ML estimates for materials that may not exist (not simulated directly):

Within ML-r2SCAN, Sc4Co7Si6 (R3) is found to have a modulus of rigidity (G) of 103 GPa.
K2Th5Sb6 (R-3m) was studied in ML-r²SCAN+rVV10, where its modulus of rigidity (G) equals 17.1 GPa.
Within ML-r2SCAN, Al6Ga5 (Immm) is found to have a modulus of rigidity (G) of 17.7 GPa.
Ba3NiIr2O9 (P-62m) was studied in ML-r²SCAN+U, where its modulus of rigidity (G) equals 49 GPa.
Gd2Ta5NbC7 (R3m) was studied in ML-r2SCAN, where its modulus of rigidity (G) equals 169 GPa.
Within ML-r²SCAN+rVV10, CaBr2 (Pbcn) is found to have a modulus of rigidity (G) of 10.7 GPa.
Within ML-r2SCAN, Ni2ZnGa4 (R-3m) is found to have a modulus of rigidity (G) of 40.0 GPa.
Within ML-r2SCAN, GaTi3N4 (P-6m2) is found to have a modulus of rigidity (G) of 124 GPa.